Estimates from a network trained on simulations (not calculations)

Zn8Sn2Au2NF7 in Pbca by ML-r2SCAN → isotope-pure κ$_{ph}$ at T = 300 K, averaged over directions (BTE, r2SCAN) 1.10 W/mK
monoclinic Ti$_3$PbO$_7$ in P2$_1$/m, at 300 K by ML-r2SCAN → monoisotopic lattice thermal conductivity 2.80 W/mK
Sr3Hf2O7 in Cmcm, temperature: 300 by ML-r2SCAN → isotope-pure κ$_{ph}$ at T = 300 K, averaged over directions (BTE, r2SCAN) 2.73 W/mK
orthorhombic AsOBr in Pmmn, at 300 K by ML-r²SCAN+U+rVV10 → monoisotopic lattice thermal conductivity 2.58 W/mK
orthorhombic Ga$_2$Mg$_2$PN$_5$ in Imm2, at 300 K by ML-r²SCAN+rVV10 → monoisotopic lattice thermal conductivity 59 W/mK
orthorhombic Al$_3$LaBaO$_7$ in Cmm2, at 300 K by ML-r2SCAN → monoisotopic lattice thermal conductivity 3.5 W/mK
cubic Y$_4$Ca$_3$F$_{18}$ in I$\bar{4}$3m, at 300 K by ML-r2SCAN → monoisotopic lattice thermal conductivity 1.88 W/mK
orthorhombic NH$_4$BH$_4$ in Pma2, temperature: 300 by ML-r2SCAN → isotope-pure κ$_{ph}$ at T = 300 K, averaged over directions (BTE, r2SCAN) 2.34 W/mK